Estimates for ideal, clean interfaces

According to ML-r2SCAN+rVV10, the I4/m Ta$_4$N$_5$(100)/P4/mmm BaNb$_7$O$_9$(001) interface has a work of separation per unit area of 1.72 J m-2. At the ML-r2SCAN+rVV10 level, the C2/m Ni$_3$Sn$_4$(100)/Im-3m W(111) interface shows a work of separation per unit area of 4.46 J m-2. At the ML-r2SCAN+rVV10 level, C2/c SrGeO3(11-1) on Fm-3m LiCl(100) shows a work of separation per unit area of 0.49 J m-2. At the ML-r2SCAN+rVV10 level, the P6$_3$/mmc Zr(10-11)/P4/nmm PrOI(001) interface (remark: this method failed a lab check: work of separation) shows a work of separation per unit area of 0.72 J m-2. At the ML-r2SCAN+rVV10 level, the Fm-3m Ca(100)/P6$_3$/mmc MnSb(10-10) interface shows a work of separation per unit area of 1.82 J m-2. At the ML-r2SCAN+rVV10 level, the P6$_3$/mmc Re(10-11)/P6$_3$/mmc MnTe(10-10) interface (remark: this method failed a lab check: work of separation) shows a work of separation per unit area of 2.1 J m-2. At the ML-r2SCAN+rVV10 level, Fm-3m K2Pt(110) on R-3m Cs2O(0001) shows a work of separation per unit area of 0.26 J m-2. According to ML-r2SCAN+rVV10, P63/mmc Zr3Al3C5(0001) on P63/mmc Dy(10-10) has a work of separation per unit area of 2.89 J m-2. According to ML-r2SCAN+rVV10, the P4/mmm FePt(101)/P6$_3$/mmc Pt$_2$Si$_3$(0001) interface has a work of separation per unit area of 3.02 J m-2. At the ML-r2SCAN+rVV10 level, the I4/mcm Co$_2$B(101)/Pnma Pd$_3$B(110) interface shows a work of separation per unit area of 3.78 J m-2. According to ML-r2SCAN+rVV10, the Pnnm CuSe$_2$(010)/P6$_3$/mmc AlTi$_4$N$_3$(0001) interface has a work of separation per unit area of 3.92 J m-2. According to ML-r2SCAN+rVV10, P6/mmm ThNi2(0001) on P-6m2 InSe(0001) (remark: this method failed a lab check: work of separation) has a work of separation per unit area of 2.09 J m-2. At the ML-r2SCAN+rVV10 level, CuPd(110) deposited on Mo$_2$N(101) (remark: this method has passed no lab check, and failed one on pairs that react) shows an interface separation energy of 3.24 J m-2. According to ML-r2SCAN+rVV10, the Pbam Ti$_9$Se$_2$(010)/Pm-3m Ni$_3$Si(110) interface has a work of separation per unit area of 3.57 J m-2. According to ML-r2SCAN+rVV10, the Fddd TiGe$_2$(001)/Im-3m Li(111) interface has a work of separation per unit area of 1.76 J m-2. At the ML-r2SCAN+rVV10 level, La(111) deposited on Ta$_3$N$_5$(110) (remark: this method failed its lab check) shows an interface separation energy of 2.22 J m-2.